Output of a DFT surrogate for known or invented materials (not first-principles results):

NdCoCa5 [No. 64] / ML-DFT-r2SCAN / phonon-limited resistivity at 300 K: 55 μΩ cm
LaRh2As2 [No. 139] / ML-DFT-r2SCAN / phonon-limited resistivity at 300 K: 66 μΩ cm
LaMgGa6 [No. 25] / ML-DFT-r2SCAN / phonon-limited resistivity at 300 K: 31.4 μΩ cm
HfSn3 [No. 221] / ML-DFT-r2SCAN / phonon-limited resistivity at 300 K: 27.6 μΩ cm